Formula	Symmetry	Theory	Bandgap (r2SCAN, SOC included) [eV]
Ca₂LaP₄Pa	P2/m, #10	ML-r2SCAN + SOC	0.6
Ag₄CsNa₃S₈Th₂	C2/m, #12	ML-r2SCAN + SOC	2.1
AsB₂Se₄	P4/nnc, #126	ML-r2SCAN + SOC	1.6
FGaO₄S	C2/c, #15	ML-r2SCAN + SOC	5.2